Neural-network predictions for possibly hypothetical materials.

- C(SO4)2 (space group No. 12): ML-DFT-HSE06 estimated SOC-corrected minimum direct gap 6.2 eV
- Y2WO4(SeO3)2 (space group No. 15): ML-DFT-HSE06 estimated SOC-corrected minimum direct gap 5.0 eV